RaSn(BO₃)₂ [R-3, no. 148]
functional: ML-HSE06
estimated band gap: 5.5 eV

CsCuO₂ [C2/m, no. 12], point defect V(O)
functional: ML-r2SCAN with HSE06 band edges
remark: further charges may be stable
transition level above valence band (0/-1): 2.3 eV

La₀.₅Bi₀.₅InO₃/Sr₀.₅Pb₀.₅Sn₀.₂₅Ti₀.₇₅O₃ heterostructure, strained to KNbO₃ (001)
functional: an ML model of a dielectric-dependent hybrid + spin-orbit coupling
remark: this method failed a lab check
electron barrier from the first layer into the second: -1.2 eV

Pt₄B [Cm, no. 8]
functional: ML-r²SCAN
estimated band gap: 0.0 eV

P63/mmc MoSe2(0001) on Pmn21 Ag3AsS4(010)
functional: ML-r2SCAN+rVV10 with HSE06 band edges
valence offset (film less substrate): 0.7 eV

Sr3Y(BO3)3 [Imm2]
functional: ML-r²SCAN
hole mass: 4 m_e

amorphous Si–La–B–O (22.7 at.% Si, 11.7 at.% La, 1.1 at.% B and 64.5 at.% O)
functional: ML-r²SCAN
remark: a learned potential made the glass
static dielectric constant: 10

Sr₂YbWO₆ [P2₁/c, no. 14]
functional: ML-PBEsol+U
static permittivity: 25

Nd2USe5 [Pnma], (013) surface
functional: ML-r2SCAN+rVV10
remark: 4f levels left out
ionization potential: 4.7 eV

amorphous Sb29Ge48Te23
functional: ML-r2SCAN+rVV10
remark: a learned potential made the glass
formation energy: 0.1 eV/atom

B1 LiH(100)/tetragonal BaTiO₃(100) junction, coincidence cell 2
functional: ML-r2SCAN+rVV10 with HSE06 band edges
valence offset (film less substrate): 1.8 eV

CaYAgTe3 [C2/m]
functional: ML-r2SCAN+rVV10
mean electron mass: 0.4 electron masses

amorphous Ta–Si–O–N (17.5 at.% Ta, 13.7 at.% Si, 64 at.% O and 4.8 at.% N)
functional: ML-r²SCAN
remark: a learned potential made the glass
estimated gap with tail states: 3.2 eV

SrPt(BO₃)₂ [R-3, no. 148]
functional: ML-r²SCAN
bulk modulus: 130 GPa

amorphous Te–Ti–O (30 at.% Te, 3.3 at.% Ti and 66.7 at.% O)
functional: ML-r²SCAN
remark: a learned potential made the glass
static dielectric constant: 24

Ca2PtTiO6 [P21/c], at 300 K
functional: ML-r2SCAN+rVV10
isotopically pure lattice thermal conductivity: 7 W/(m K)